AlPO<sub>4</sub> [C2], Ti on the P site; ML-r2SCAN with HSE06 band edges (remark: further charges may be stable); (0/1-) acceptor level below the conduction band: 5.14 eV